{"compound": "film of PtP2(100) on hexagonal CuI(10-10)", "method": "ML-r²SCAN+rVV10 with HSE06 band edges", "valence band offset (PtP2 relative to CuI) [eV]": -0.2}
{"compound": "SiHfON glass (26.1 at.% Si, 8.7 at.% Hf, 56.8 at.% O and 8.5 at.% N)", "method": "ML-r²SCAN with HSE06's shift", "remark": "a learned potential made the glass; this method failed a lab check", "estimated E_Tauc [eV]": 5.2}
{"compound": "(310) Ca4SrAs4 surface", "space_group": "Cmce, orthorhombic", "method": "ML-r2SCAN", "energy of fluorine adsorption with the regularized-restored SCAN (r²SCAN) functional [eV]": -2.1}
{"compound": "ordered K0.5Li0.5CdB3O6", "space_group": "Pnma, orthorhombic", "method": "ML-r2SCAN", "hole effective mass m_p* [m_0]": 7}
{"compound": "amorphous Ta72Si17Hf11 oxide", "method": "ML-r2SCAN", "remark": "a learned potential made the glass", "total dielectric constant (electronic + ionic)": 15}
{"compound": "1L ZrNCl in contact with CoSi2(111)", "method": "ML-r²SCAN+rVV10 with HSE06 band edges", "remark": "this method failed a lab check", "electron injection barrier [eV]": 0.4}
{"compound": "amorphous Ga56Zn27Sb9S8 oxide", "method": "ML-r2SCAN", "remark": "a learned potential made the glass", "total dielectric constant (electronic + ionic)": 11}
{"compound": "NaHf3N4", "space_group": "Cmmm, orthorhombic", "method": "ML-r2SCAN", "bulk modulus B_0 [GPa]": 218}
{"compound": "amorphous Bi58Si42 oxide", "method": "ML-r2SCAN", "remark": "a learned potential made the glass", "total dielectric constant (electronic + ionic)": 16}
{"compound": "Mg in contact with CdZnTe2(001)", "method": "ML-r2SCAN", "interface energy E_int [J/m²]": -0.4}
{"compound": "Lu2OsIn", "space_group": "P4/mmm", "method": "ML-r2SCAN", "bulk modulus B_0 [GPa]": 97}
{"compound": "amorphous Si71Al29 oxynitride with 48% N", "method": "ML-r²SCAN with HSE06's shift", "remark": "a learned potential made the glass; this method failed a lab check", "estimated E_Tauc [eV]": 5.2}